Machine-learning estimates, not calculations

P63/mmc Cr2AlC(10-10) on I4/mcm CoSn2(101) / estimated r2SCAN+rVV10 / work of separation per unit area 1.79 J m⁻²
YGa2(10-11) (P6/mmm) with a CuMnAs(100) (P4/nmm) overlayer / estimated r2SCAN+rVV10 / work of separation per unit area 1.96 J m⁻²
MgB2(10-11) (P6/mmm) with a TaB2(10-12) (P6/mmm) overlayer / estimated r2SCAN+rVV10 / work of separation per unit area 3.34 J m⁻²
HfO2(001) (baddeleyite structure)/La(111) interface / estimated r2SCAN+rVV10 (remark: this method failed a lab check: a work of adhesion's change between two substrates) / interface separation energy 1.99 J m⁻²
I-42m Cu2HgGeS4(103) on P63/mmc MoS2(0001) / estimated r2SCAN+rVV10 / work of separation per unit area 0.27 J m⁻²
Cu3NbSe4(110) (P-43m) with a Bi2GeO5(110) (Cmc2_1) overlayer / estimated r2SCAN+rVV10 / work of separation per unit area 0.94 J m⁻²
Pnma PtGe(101) on F-43m BP(110) / estimated r2SCAN+rVV10 (remark: this method failed a lab check: work of separation) / work of separation per unit area 2.08 J m⁻²
Rb2PtC2(10-10) (P-3m1) with a Cu(100) (Fm-3m) overlayer / estimated r2SCAN+rVV10 (remark: this method failed a lab check: work of separation) / work of separation per unit area 0.52 J m⁻²